1. LiSbO₂ in P2₁/c, No. 14: ML-r²SCAN electronic permittivity by r2SCAN 3.9
2. In₂Ba₃As₄ in Pnnm, No. 58, single Ba ↔ In site swap, charge: 0: ML-r2SCAN+rVV10 energy to exchange two nearby atoms 2.4 eV
3. 67.1TiO₂–22Y₂O₃–11SrO glass (mol%): ML-r2SCAN+rVV10 (remark: a learned potential made the glass) density 4.5 g/cm³
4. Li2LaIrH8 in P-43m: ML-r²SCAN (remark: without LO-TO splitting) highest zone-center phonon frequency 1898 cm⁻¹